ML-r²SCAN+rVV10 predicts that Pb₄S₉ (space group Pca2₁, orthorhombic) has a bulk modulus of 32.3 GPa.

ML-HSE06 with spin–orbit coupling gives the Si₀.₆₈₇₅Ge₀.₂₁₈₇₅Sn₀.₀₉₃₇₅/Si₁₋ₓGeₓ (x = 0.90625) heterojunction grown on GaAs(001) (remark: this method failed a lab check) an electron barrier from the first layer into the second of 0.34 eV.

ML-r²SCAN with hybrid band edges gives a film of AlO₀.₃₃N₀.₇₈ on ML MoS₂ (remark: a learned potential made the glass; this method failed a lab check) an electron barrier of 1.58 eV.

ML-r2SCAN predicts that GaYTeO₆ (space group P2₁, monoclinic) has a static dielectric constant of 12.5.

ML-r2SCAN gives the (202̄1) surface of SnPt₂Er (space group P6₃/mmc, hexagonal) an adsorption energy of O by r2SCAN of -1.17 eV.

ML-r²SCAN+U and HSE06 predicts that Sr3Cr3FeHg2F24 (space group P42/mnm) has a static dielectric constant of 7.1.

ML-r²SCAN+rVV10 gives C₆H₂₆As₂W₃N₈S₆ (space group P1̄, triclinic) a hole mass of 8.2 m_e.

ML-HSE06 with spin-orbit coupling predicts that Cr2In6B3P13 (space group P2) has a predicted band gap of 0.29 eV.

ML-r²SCAN+rVV10 predicts that AgLi₄I₅ (space group Pna2₁, orthorhombic) has a hole mass of 2.03 m_e.

ML-r2SCAN gives La8Ir5Cu (space group I-4) a phonon-limited resistivity at 300 K of 162 μΩ cm.

ML-HSE06 gives Cu₃Ca₃Na₂Te₆O₂₀ (space group P1̄, triclinic) an electronic permittivity of 3.64.

ML-r2SCAN predicts that the (001) surface of TcMoMn (space group Cmcm, orthorhombic) has a work function of 4.57 eV.

ML-r²SCAN+rVV10 predicts that the (001) surface of RuZrSc₂ (space group Cmcm, orthorhombic) has a work function of 3.47 eV.

ML-r2SCAN predicts that SnNiZn₂ (space group F4̄3m, cubic) has a phonon-limited resistivity at 300 K of 14.3 μΩ cm.

ML-r2SCAN gives Ag₃AuS₂ (space group C2/m, monoclinic) a hole mass of 0.76 m_e.

ML-r2SCAN gives amorphous SiO₂/HfO₂ with a mixed-oxide dipole layer (75% Gd, 25% C) (remark: a learned potential made the glass; this method failed a lab check; the HfO2 is largely crystalline) a threshold shift of -0.446 V.

ML-HSE06 gives Pb on Bi's site in Sr2Bi2O2Se3 (space group C2/m) (remark: further charges may be stable) a transition level above valence band (0/-1) of 0.02 eV.

ML-PBEsol predicts that the (102) surface of Ge₆IrSnO (space group Pmn2₁, orthorhombic) has a surface energy of 0.84 J/m2.

ML-r²SCAN with HSE06 band edges gives Be on B's site in Zn3GaBSe6 (space group R3) (remark: further charges may be stable) a transition level above valence band (0/-1) of 0.43 eV.

ML-r²SCAN with hybrid band edges predicts that a film of TiₓSi₁₋ₓO₂ (x = 0.7) on InSb (remark: a learned potential made the glass; this method failed a lab check) has an electron barrier of 2.24 eV.

ML-r²SCAN+U predicts that MoK₂F₆ (space group P3̄m1, trigonal) has a predicted band gap of 1.93 eV.

an ML model of the study of a defect (r²SCAN, against HSE06's band edges) gives the point defect Au_{Al} in BiAl₄Sb₃ (space group I4̄2m, tetragonal) (remark: further charges may be stable) a defect's formation energy in mid-gap, under the growth that favours it of 1.94 eV.

ML-r²SCAN with HSE06 band edges gives the point defect Zn_{Ga} in AlGa₃As₄ (space group P4̄3m, cubic) (at the chemical potential limit most favorable to the defect) (remark: further charges may be stable) a formation energy with Fermi level in mid gap of -0.14 eV.

ML-r²SCAN+rVV10 predicts that bilayer MnGeTe3 (remark: this method failed a lab check) has a work of separation of 0.325 J/m².